Ag0.03Te0.21Se0.76 glass was studied in ML-r²SCAN (remark: a learned potential made the glass), where its static dielectric constant ε_0 equals 16.8.
Within ML-r²SCAN, In0.23Si0.17S0.6 glass (remark: a learned potential made the glass) is found to have a static dielectric constant ε_0 of 11.4.
Within ML-r²SCAN, Hf0.56La0.34Si0.1O1.83 glass (remark: a learned potential made the glass) is found to have a static dielectric constant ε_0 of 19.5.
Al0.44Si0.32Sc0.13Ta0.11O1.77 glass was studied in ML-r²SCAN (remark: a learned potential made the glass), where its static dielectric constant ε_0 equals 8.3.
Hf0.5Y0.22Si0.2Bi0.08O1.85 glass was studied in ML-r²SCAN (remark: a learned potential made the glass), where its static dielectric constant ε_0 equals 16.1.
Within ML-r²SCAN, amorphous Co50Al50 oxynitride with 75% N (remark: a learned potential made the glass) is found to have a static dielectric constant ε_0 of 13.5.
amorphous Lu22Sn19Te59 was studied in ML-r²SCAN (remark: a learned potential made the glass), where its static dielectric constant ε_0 equals 26.9.
amorphous Sb30Al7Se63 was studied in ML-r²SCAN (remark: a learned potential made the glass), where its static dielectric constant ε_0 equals 23.5.
Within ML-r²SCAN, amorphous In51Si27Zn22 oxide (remark: a learned potential made the glass) is found to have a static dielectric constant ε_0 of 11.9.
La0.51Al0.27Sr0.22O1.39 glass was studied in ML-r²SCAN (remark: a learned potential made the glass), where its static dielectric constant ε_0 equals 18.6.
Within ML-r²SCAN, amorphous Al68Lu16Sr11La5 oxide (remark: a learned potential made the glass) is found to have a static dielectric constant ε_0 of 10.6.
W0.26Se0.36S0.38 glass was studied in ML-r²SCAN (remark: a learned potential made the glass), where its static dielectric constant ε_0 equals 11.0.